Au₂Sn₄InCa₂ (space group P4/m) by ML-r2SCAN meta-GGA → maximum plasma frequency 4.90 eV
IrCo₄Pd₃ (space group I4/mmm) by ML-r2SCAN meta-GGA → maximum plasma frequency 5.83 eV
Sc4N5Cu (space group P4/mmm) by ML-r2SCAN meta-GGA → maximum plasma frequency 3.29 eV
Al₂IrAgCa (space group Imm2) by ML-r2SCAN meta-GGA → maximum plasma frequency 5.41 eV
ScMg₄Se₄ (space group I4/m) by ML-r2SCAN meta-GGA → maximum plasma frequency 3.10 eV
Co4AuAl5 (space group P4/mmm) by ML-r2SCAN meta-GGA → maximum plasma frequency 4.77 eV
Ga₉Cd₄Zn₉Sr₂ (space group Pmmm) by ML-r2SCAN meta-GGA → maximum plasma frequency 6.00 eV
Ta₁₄Sc₅La₅ (space group C2/m) by ML-r2SCAN+rVV10 → maximum plasma frequency 2.86 eV
CaHf4Ir5 (space group P4/mmm) by ML-r2SCAN meta-GGA → maximum plasma frequency 5.29 eV
FeMnGe₂B₂ (space group I4mm) by ML-r2SCAN meta-GGA → maximum plasma frequency 2.55 eV
Sr2Ni4P3As (space group P-4m2) by ML-r2SCAN meta-GGA → maximum plasma frequency 4.53 eV
Al₃CuSr₂ (space group Cm) by ML-r2SCAN meta-GGA → maximum plasma frequency 4.09 eV
Pd₂Cu₁₅Co₁₀Al₁₇ (space group Pmmm) by ML-r2SCAN meta-GGA → maximum plasma frequency 4.52 eV
ScFePt6 (space group P4/mmm) by ML-r2SCAN meta-GGA → maximum plasma frequency 4.52 eV
Y₅Si₂Pd₂Pt₈ (space group Cm) by ML-r2SCAN meta-GGA → maximum plasma frequency 3.86 eV
In₂Cu₂HfBiTi₂ (space group P4̄m2) by ML-r2SCAN meta-GGA → maximum plasma frequency 2.99 eV
CaYNi2Ge2 (space group P-3m1) by ML-r2SCAN meta-GGA → maximum plasma frequency 5.29 eV
SrCdInBi2 (space group R-3m) by ML-r2SCAN meta-GGA → maximum plasma frequency 2.89 eV
Zn₃PtAl₂ (space group R3̄m) by ML-r2SCAN meta-GGA → maximum plasma frequency 6.15 eV
AlNbRh6 (space group P4/mmm) by ML-r2SCAN meta-GGA → maximum plasma frequency 5.35 eV
VCo₈Ti₃ (space group R3m) by ML-r2SCAN meta-GGA → maximum plasma frequency 2.77 eV
BiPdSc₄ (space group C2/c) by ML-r2SCAN meta-GGA → maximum plasma frequency 2.21 eV
Y2Co2Ga (space group C2/c) by ML-r2SCAN meta-GGA → maximum plasma frequency 2.14 eV
Au₁₀MgCa (space group Pmmm) by ML-r2SCAN meta-GGA → maximum plasma frequency 6.67 eV
Pd₃ErSi₂ (space group Imma) by ML-r2SCAN meta-GGA → maximum plasma frequency 3.59 eV
NiPd4Pt (space group P2/m) by ML-r2SCAN meta-GGA → maximum plasma frequency 6.37 eV
Pt₄Zn₈YLaSr₂ (space group Amm2) by ML-r2SCAN meta-GGA → maximum plasma frequency 4.58 eV
ordered Mg₀.₅Zn₀.₅Os (space group Pmm2) by ML-r2SCAN meta-GGA → maximum plasma frequency 5.55 eV
SrCaIr2Si2 (space group P4mm) by ML-r2SCAN meta-GGA → maximum plasma frequency 3.65 eV
AlTi₁₁BaC₆O₁₁ (space group P2) by ML-r2SCAN meta-GGA → maximum plasma frequency 2.63 eV
FeO₆Ag (space group C2/c) by ML-r2SCAN meta-GGA → maximum plasma frequency 1.49 eV
Zr3TiP2As2 (space group P3m1) by ML-r2SCAN meta-GGA → maximum plasma frequency 3.02 eV